Approximate values: calculated results with some random noise added.

Result for C in place of Ge or Si at the interface of Si on Si0.75Ge0.25(001) (0.41×10¹⁴ per cm²) (remark: the alloy is an ordered stand-in), approximate r²SCAN level, E_seg (relative to bulk Si0.75Ge0.25): about 0.0 eV.
Checked the approximate HSE06 interfacial segregation energy (Si bulk reference) for the Li interstitial at the interface between Ge and the Si(110) substrate (1.59×10¹⁴ per cm²) and got -0.12 eV.
In approximate r²SCAN, the interfacial segregation energy (Si bulk reference) associated with Mg in place of Ge or Si at the interface of Si0.5Ge0.5 on Si(110) (1.19×10¹⁴ per cm²) (remark: another sort of site lies lower; the alloy is an ordered stand-in) is about -0.45 eV.
[approximate r²SCAN] The E_seg (relative to bulk GaSb) for N replacing Sb at the interface between InAs and the GaSb(001) substrate (0.66×10¹⁴ per cm²) is about -0.36 eV.
For reference, the approximate HSE06 E_seg (relative to bulk Si0.5Ge0.5) for interstitial fluorine at the interface of Si0.5Ge0.5 grown on (111)-oriented silicon (1.95×10¹⁴ per cm²) (remark: the alloy is an ordered stand-in) is about 0.00 eV.
We consider magnesium sitting on aluminum or gallium sites where the AlN layer meets the underlying GaN(0001) (2.85×10¹⁴ per cm²), for which the approximate r²SCAN E_seg (relative to bulk GaN) is -0.1 eV.
Property: E_seg (relative to bulk In0.5Ga0.5P); system: boron incorporated on aluminum, gallium or indium sites at the interface between In0.5Al0.5P and the In0.5Ga0.5P(001) substrate (1.55×10¹⁴ per cm²); approximate r²SCAN value: 0.02 eV.
At the approximate r²SCAN level, the E_seg (relative to bulk GaAs) for Mg in place of Al or Ga at the interface of Al0.25Ga0.75As on GaAs(001) (0.78×10¹⁴ per cm²) is 0.07 eV.
Result for manganese sitting on aluminum or gallium sites where the Al0.25Ga0.75N layer meets the underlying GaN(0001) (2.85×10¹⁴ per cm²), approximate r²SCAN level, E_seg (relative to bulk Al0.25Ga0.75N): 0.02 eV.
